Approximate values: calculated results with some random noise added.

The predicted upper bound on the 3D migration barrier for diffusion of interstitial Na in orthorhombic YF3 (q = +1), using approximate r²SCAN, is 2.3 eV.
In approximate r²SCAN, the (2+/+) CTL above the VBM associated with a Sr substitutional on Hf paired with Cu at an interstitial site (Sr_Hf–Cu_i) in baddeleyite-type HfO2 is about -0.35 eV.
Method: approximate HSE06 with spin–orbit coupling; property: VBO (In0.25Al0.3125Ga0.4375P relative to In0.4375Ga0.5625As); structure: In0.25Al0.3125Ga0.4375P/In0.4375Ga0.5625As on GaAs(001); value: -0.7 eV.
The GB segregation energy E_seg per defect obtained with approximate r²SCAN for the Σ5(100) twist GB of Cu with its roomy and tight lattice sites both vacant is -0.57 eV.
Here the segregation energy from bulk In0.5Ga0.5As for the fluorine interstitial at the interface between In0.5Ga0.5As and the InP(001) substrate (1.43×10¹⁴ per cm²) is given by approximate HSE as about -0.17 eV.
Density functional theory with approximate r²SCAN puts the impurity transfer energy from bulk GaAs to bulk AlAs for the AlAs/GaAs(001) heterostructure with an interfacial As atom replaced by Te (1.56×10¹⁴ per cm²) at 0.03 eV.
For the energy change on moving the impurity from the main interface site to the Ge site in the bulk of Si0.5Ge0.5 for the Si0.5Ge0.5/Si(110) heterostructure with an interfacial Ge or Si atom replaced by Mg (1.19×10¹⁴ per cm²) (remark: another sort of site lies lower; the alloy is an ordered stand-in), the approximate HSE value is -0.04 eV.
For a Fe substitutional on Ga paired with an In substitutional on Ga (Fe_Ga–In_Ga) in wurtzite GaN, the approximate r²SCAN binding energy of the complex (> 0 is attractive) for Fe_Ga (q = 0) + In_Ga (q = 0) ⇌ (Fe_Ga–In_Ga) (q = 0) is about 0.21 eV.
For the Cl interstitial at the interface between GaAs and the Ge(001) substrate (1.55×10¹⁴ per cm²) (remark: another sort of site lies lower), approximate HSE gives the interstitial site energy at the interface, referenced to the main interface site as about 0.04 eV.
For reference, the approximate r²SCAN strongest segregation energy for Co alloyed with Ag (T = 900 K) is -1.10 eV.
We consider Zn on Si's site next to interstitial Fe in diamond cubic Si (Fd-3m), for which the approximate HSE binding energy of the complex (> 0 is attractive) for Fermi level in the middle of the gap is 1.84 eV.
The approximate r²SCAN E_rel (lowest found at r = 4.5 Å, q = -3, zero at the nearest pair) for Li on Ga's site next to Zn on Ga's site in wurtzite GaN (P63mc) is about -0.38 eV.
For the In0.25Ga0.75As/GaAs(001) heterostructure with an interfacial As atom replaced by Te (0.78×10¹⁴ per cm²), approximate r²SCAN gives the segregation energy from bulk In0.25Ga0.75As as 0.07 eV.
Q: What is the approximate r²SCAN+rVV10 with HSE06 band edges CBO (ZrNCl relative to HfSeS) for ZrNCl on HfSeS? A: about -0.2 eV.
With the approximate HSE functional, the binding energy of the complex (> 0 is attractive) for neutral defects for an O substitutional on N paired with an O substitutional on N (O_N–O_N) in h-BN (P6_3/mmc, No. 194) works out to about 1.9 eV.
For a system consisting of an Al substitutional on B paired with an O substitutional on N (Al_B–O_N) in h-BN, the approximate PBE0 binding energy of the complex (> 0 is attractive) for Al_B (q = 0) + O_N (q = 0) ⇌ (Al_B–O_N) (q = 0) is 2.61 eV.
For reference, the approximate r²SCAN (VASP, relaxed, force limit: 0.015, k points: 4, spin orbit: False) change in electron barrier height (ΔΦB,n) for antimony replacing silicon at site 1 (surrounded by 1 Ge and 3 Si) in atomic layer 4 of sample 21 of an amorphous Ti0.50(Si,Ge)0.50 contact on Si0.5Ge0.5 is about -0.60 eV.
